A fitted model's guesses for real and hypothetical materials.

KSn2Se4 (space group Cm, monoclinic); ML-r2SCAN+rVV10; isotopically pure average lattice thermal conductivity at 300 K (r2SCAN, BTE): 0.47 W/(m·K)
Pm-3n Nb3Sn(110)/F-43m ZrCoBi(110); ML-r2SCAN+rVV10 with HSE06 band edges (remark: this method failed a lab check); n-type SBH: 0.46 eV
Zn2AgAs (space group Cmcm, orthorhombic); ML-r²SCAN; ωp: 3.59 eV
Ta (space group Im-3m, cubic), Al at infinite dilution; ML-r²SCAN; ΔH_sol (elemental solute reference): -0.41 eV